Estimated by a model fitted to DFT

1. tetragonal SnO (P4/nmm), $\mathrm{Zr_{i}}$ diffusion, tetragonal, 2+ charge state: ML-estimated r2SCAN meta-GGA migration barrier 1.07 eV
2. rhombohedral Al$_{2}$O$_{3}$ (R$\bar{3}$c), vacancy-assisted diffusion of substitutional I on O sites, corundum, 1- charge state: surrogate r2SCAN meta-GGA migration barrier 5.15 eV
3. hexagonal WS$_{2}$ (P6$_{3}$/mmc), $\mathrm{Hf_{i}}$ diffusion, bulk 2H, neutral charge state: ML-estimated r2SCAN meta-GGA migration barrier 1.64 eV
4. BN (F-43m), Lu migration by the vacancy mechanism, zinc-blende, on B's site, paired with a vacancy of B, charge -3: estimated r2SCAN meta-GGA migration barrier 3.64 eV